Estimates for ideal, clean interfaces

ML-estimated r²SCAN+rVV10 predicts that Be(0001) on Y-ended YB2(11−21) (aluminium diboride structure) (remark: this method has passed no lab check, and failed one on pairs that react) has a work of interfacial separation per unit area of 1.71 J m⁻².